| formula | symmetry | case | theory | remark | result |
|---|---|---|---|---|---|
| (0 2 3)-oriented orthorhombic Ti₃O₃N₂ surface | Cmc2₁ | - | ML-r2SCAN meta-GGA | - | surface energy 1.04 J m⁻² |
| orthorhombic Li₂Hf₃N₄ | Immm | - | ML-r2SCAN meta-GGA | - | B_0 198 GPa |
| a-Ge₀.₅₂Al₀.₄₈OxNy (N/(N+O) = 0.24) | - | - | an ML model of a learned potential | - | ρ 3.54 g/cm3 |
| monoclinic ZnYbCl₄ | P2/m | - | ML-r2SCAN+rVV10 | - | electron band mass 0.50 m_0 |
| rhombohedral NaCu₃Re₆Te₃S₈ | R3̄c | point defect S_Cu | ML-HSE06 hybrid DFT | further charges may be stable | acceptor level (1−/0) above E_v 0.91 eV |
| 2L-HfPb₂ | - | - | ML-r2SCAN+rVV10 | this method failed a lab check | work of adhesion 0.419 J m⁻² |
| CuSn | P63/mmc | - | ML-r2SCAN meta-GGA | without LO-TO splitting | ω_max(Γ) 212 cm⁻¹ |
| amorphous Ge11Se76Mg13 | - | - | ML-r2SCAN+rVV10 | a learned potential made the glass | ρ 4.15 g/cm3 |
| cubic SrYRh₄ | F4̄3m | - | ML-r2SCAN meta-GGA | - | shear modulus μ 53 GPa |
| a-Si₀.₅₂B₀.₂₂N₀.₁₅H₀.₁₁ (2.798 g/cm3) | - | - | ML-r2SCAN+rVV10 | a learned potential made the glass | Young's modulus of elasticity 188 GPa |
| a-Ge₅₂S₄₈ | - | - | ML-HSE06 hybrid DFT | a learned potential made the glass | estimated electronic gap not counting tail states 1.97 eV |
| iridium(001) deposited on TaN-terminated ditantalum nitride (101̄1) | - | - | ML-r2SCAN+rVV10 | this method failed a lab check | interfacial work of separation 4.43 J m⁻² |
| monoclinic SrAl₂O₄ | P2₁/c | - | ML-r2SCAN meta-GGA | - | electron band mass 0.43 m_0 |
| a-Si₀.₄₄P₀.₂₃Ca₀.₂Ti₀.₁₃OxNy (N/(N+O) = 0.23) | - | - | ML-r2SCAN meta-GGA | a learned potential made the glass | dielectric constant κ (static) 8.6 |
| a-Se₆₂Ga₂₂Te₁₆ | - | - | ML-r2SCAN+D3 | a learned potential made the glass | estimated electronic gap not counting tail states 1.17 eV |
| rhombohedral HgGa₄P₄Se | R3m | point defect v_P | ML-r2SCAN with HSE06 band edges | further charges may be stable | donor level (0/1+) above E_v 0.63 eV |